# Estimates from a network trained on simulations for known or invented materials (not first-principles results)

With ML-DFT-r2SCAN, we obtain for Zr and Si on each other's sites in ZrSi2 (space group Cmcm) (charge: 0) an energy to exchange two nearby atoms of 3.71 eV. With ML-r2SCAN+rVV10, we obtain for TiNBr in bilayer form (remark: this method failed a lab check) a work of separation of 0.245 J/m². Calculations on AuCrS2 (space group P21212) (at 300 K) with ML-DFT-r2SCAN yield an isotopically pure lattice thermal conductivity of 11.6 W/(m K). Calculations on the (112) facet of InGa4 (space group Cmcm) with ML-DFT-PBEsol yield a surface energy of 0.51 J/m2. With ML-HSE06 + spin-orbit coupling, we obtain for the InAs0.9375Sb0.0625/AlAs0.5Sb0.5 interface on a (001) InP substrate (remark: this method failed a lab check) a hole barrier from the first layer into the second of 0.28 eV. With ML-r2SCAN+rVV10, we obtain for the layered boron nitride-structured BN(0001)/Pt(111) interface (remark: this method failed a lab check) a work of separation of 0.56 J/m². Calculations on the (10-1) facet of CsInP2S7 (space group C2) with ML-RPBE yield an adsorption energy of H by RPBE of 0.86 eV. With ML-DFT-r2SCAN, we obtain for the (100) facet of Ca2Ir (space group Aea2) a work function of 2.65 eV.